Machine-learning estimates, not calculations

When Sb(0001) on BeAl2O4(100) (olivine structure) is calculated with ML-predicted r2SCAN+rVV10 (remark: this method failed a lab check: a work of adhesion's change between two substrates), the ideal work of separation (W_sep) is 0.56 J/m². We ran ML-predicted r2SCAN+rVV10 on Ho2O2Se(0001) on ZnTiO3(0001) and found that its separation work is 1.12 J/m². We ran ML-predicted r2SCAN+rVV10 on P-4m2 InGaAs2(112) [zincblende (110)] on C2/c Ba2ZnO3(001) and found that its separation work is 1.3 J/m². When RbDyO2(10-11) on KN3(112) is calculated with ML-predicted r2SCAN+rVV10, the separation work is 0.5 J/m². We ran ML-predicted r2SCAN+rVV10 on LaMg3(100) on HoMg(100) and found that its separation work is 1.98 J/m². When Hf(10-11) on InN(10-10) is calculated with ML-predicted r2SCAN+rVV10 (remark: this method failed a lab check: work of separation), the separation work is 3.92 J/m². When V5Si3(110) on PbS(110) is calculated with ML-predicted r2SCAN+rVV10 (remark: this method failed a lab check: work of separation), the separation work is 2.5 J/m². When Ba2Nb5O9(001) on HoS(100) is calculated with ML-predicted r2SCAN+rVV10, the separation work is 1.55 J/m². When PdSb2(110) on HfRu(110) is calculated with ML-predicted r2SCAN+rVV10, the separation work is 2.97 J/m². When Au(110) on ScAl3(111) is calculated with ML-predicted r2SCAN+rVV10, the separation work is 2.91 J/m². When Ir(001) on ZrC(110) (rock salt structure) is calculated with ML-predicted r2SCAN+rVV10 (remark: this method has passed no lab check, and failed one on pairs that react), the ideal work of separation (W_sep) is 5.42 J/m². We ran ML-predicted r2SCAN+rVV10 on BaO2(001) on MgO(100) and found that its separation work is 0.48 J/m². We ran ML-predicted r2SCAN+rVV10 on I-42d CuBSe2(101) on Fm-3m CaF2(110) and found that its separation work is 0.47 J/m². We ran ML-predicted r2SCAN+rVV10 on Pt2Si(101) on Al2TiO5(010) (remark: this method failed a lab check: work of separation) and found that its separation work is 0.78 J/m². When V2C(110) on BaSnF6(01-12) is calculated with ML-predicted r2SCAN+rVV10 (remark: this method failed a lab check: work of separation), the separation work is 2.82 J/m². We ran ML-predicted r2SCAN+rVV10 on Ti2N(210) on Yb(110) and found that its separation work is 1.7 J/m². We ran ML-predicted r2SCAN+rVV10 on ZrSe3(001) on Cs2ZrCl6(110) and found that its separation work is 0.19 J/m². We ran ML-predicted r2SCAN+rVV10 on Ag3PS4(100) on Ag2O(110) and found that its separation work is 1.02 J/m². When CoAl(100) on AgScSe2(0001) is calculated with ML-predicted r2SCAN+rVV10 (remark: this method failed a lab check: work of separation), the separation work is 2.07 J/m². We ran ML-predicted r2SCAN+rVV10 on Th(100) on NbAu2(11-20) and found that its separation work is 3.22 J/m². When Fd-3m LiZn(110) on Im-3m Na(100) is calculated with ML-predicted r2SCAN+rVV10, the separation work is 0.84 J/m². We ran ML-predicted r2SCAN+rVV10 on SnO(001) on PbTi3O7(001) and found that its separation work is 0.29 J/m². We ran ML-predicted r2SCAN+rVV10 on Pm-3m YZn(100) on Cmcm Pd3Te2(010) and found that its separation work is 3.37 J/m². We ran ML-predicted r2SCAN+rVV10 on Pm-3n Nb3Ge(100) on R-3m NaN3(01-12) (remark: this method failed a lab check: work of separation) and found that its separation work is 0.98 J/m². We ran ML-predicted r2SCAN+rVV10 on Fm-3m HoTe(100) on Fm-3m SrSe(100) (remark: this method failed a lab check: work of separation) and found that its separation work is 0.86 J/m². When La(111) on top of Mo2C(101) is calculated with ML-predicted r2SCAN+rVV10 (remark: this method has passed no lab check, and failed one on pairs that react), the ideal work of separation (W_sep) is 3.22 J/m². When Ir(111) on ZnSb2O6(101) is calculated with ML-predicted r2SCAN+rVV10 (remark: this method failed a lab check: work of separation), the separation work is 1.5 J/m². When ZrW2(110) on Ti3AlC2(0001) is calculated with ML-predicted r2SCAN+rVV10, the separation work is 4.3 J/m². We ran ML-predicted r2SCAN+rVV10 on Ce(001) on top of TaSi2(0001) (remark: this method has passed no lab check, and failed one on pairs that react) and found that its ideal work of separation (W_sep) is 3.05 J/m². When RuAl(110) on SrNbO3(010) is calculated with ML-predicted r2SCAN+rVV10, the separation work is 3.14 J/m². We ran ML-predicted r2SCAN+rVV10 on LaRh(010) on W2B(211) and found that its separation work is 2.83 J/m². When TiC(100) on Ta2GaC(0001) is calculated with ML-predicted r2SCAN+rVV10, the separation work is 4.33 J/m².